ZrN on CdSe(10-10)
functional: ML-r2SCAN
interface energy: 0.81 J/m²

ZnO(10-10) contacted by ScZn
functional: ML-r2SCAN
interface energy: -3.25 J/m²

In2AsP(001) contacted by Au3Cu
functional: ML-r2SCAN
interface energy: 0.51 J/m²

AlGaAs2(110) contacted by MnB
functional: ML-r2SCAN
interface energy: 2.59 J/m²

ErSi on InAlAs2(001)
functional: ML-r2SCAN
interface energy: -0.24 J/m²

Ta3Sn on AlGaAs2(110)
functional: ML-r2SCAN
interface energy: 0.93 J/m²

H-terminated diamond(111) contacted by Ir
functional: ML-r2SCAN
interface energy: 1.87 J/m²

InP(110) contacted by LaSn3
functional: ML-r2SCAN
interface energy: 0.11 J/m²

Cd2SeTe(001) contacted by MoRh3
functional: ML-r2SCAN
interface energy: 1.04 J/m²

β-Ga2O3(100) contacted by TaC
functional: ML-r2SCAN
interface energy: 0.50 J/m²

Ga2AsSb(001) contacted by ScPd
functional: ML-r2SCAN
interface energy: 0.05 J/m²

Si(110) contacted by ZrGa2, with Pt segregation
functional: ML-r2SCAN
interface energy: 0.29 J/m²

ScB2 on Si(111), with segregated W
functional: ML-r2SCAN
interface energy: 1.03 J/m²

6H-SiC(000-1) contacted by Ti2Pd3
functional: ML-r2SCAN
interface energy: 1.51 J/m²

InGaP2(001) contacted by YB2
functional: ML-r2SCAN
interface energy: -0.07 J/m²

GaN(000-1) contacted by Co
functional: ML-r2SCAN
interface energy: 2.75 J/m²

PdSn on ZnO(10-10)
functional: ML-r2SCAN
interface energy: 1.25 J/m²

NbZn3 on F-terminated diamond(110)
functional: ML-r2SCAN
interface energy: -3.35 J/m²

Cd2SeTe(001) contacted by VSb2
functional: ML-r2SCAN
interface energy: 0.64 J/m²

CdZnTe2(001) contacted by Ta2Ni
functional: ML-r2SCAN
interface energy: 0.97 J/m²

InGaAs2(110) contacted by NbIr3
functional: ML-r2SCAN
interface energy: 1.24 J/m²

WRh3 on AlGaN2(000-1)
functional: ML-r2SCAN
interface energy: 1.91 J/m²

β-Ga2O3(100) contacted by Y3Si5
functional: ML-r2SCAN
interface energy: -3.40 J/m²

ZnSe(001) contacted by MoN
functional: ML-r2SCAN
interface energy: -2.19 J/m²

AuCu3 on GaN(0001)
functional: ML-r2SCAN
interface energy: 1.50 J/m²

SiGe(110) contacted by PtGe2
functional: ML-r2SCAN
interface energy: 0.72 J/m²

AlSb(001) contacted by Mo3Ga
functional: ML-r2SCAN
interface energy: 1.46 J/m²

Si(001) contacted by Ca5Au3, with Hf segregation
functional: ML-r2SCAN
interface energy: 0.13 J/m²

6H-SiC(000-1) contacted by HfZn2
functional: ML-r2SCAN
interface energy: 0.99 J/m²

NbGe2 on GaAs(110)
functional: ML-r2SCAN
interface energy: 1.12 J/m²

HfSn on H-terminated diamond(111)
functional: ML-r2SCAN
interface energy: 0.00 J/m²

NbPtSi on Si(110)
functional: ML-r2SCAN
interface energy: 1.01 J/m²